Estimates, from a fitted model

Each compound, then its ML-estimated elastic stiffness constant C44 [GPa]
MoAg4: 59
Mg0.38Nb0.62PbO3 (Pm-3m, #221): 73
Yb5AlSi6: 50
AlS: 10.4
CaCF6: 11.8
Er0.03Y0.97Co2 (Fd-3m, #227): 52
Ag0.84Ge0.16 (P6_3/mmc, #194): 25.7
Nb0.91Tm0.09: 22.3
Mg0.94Mn0.06O2H2: 22.7